| compound | space group | system | theory | remark | result |
|---|---|---|---|---|---|
| cubic NiAl12 | Im-3 | interchange of one Al atom and one Ni atom, charge: 0 | ML-r2SCAN | - | formation energy of a close antisite pair 1.73 eV |
| P4/nmm PrSF(001) on R-3m NaInSe2(10-14) | - | - | ML-r²SCAN+rVV10 | this method failed a lab check | ideal work of separation (W_sep) 0.70 J/m^2 |